{"formula": "β-K₂SO₄(100)/cubic ScPdSb(100) junction, lattice match 3", "xc": "ML-r2SCAN+rVV10", "remark": "this method failed a lab check", "W_sep [J/m²]": 0.50}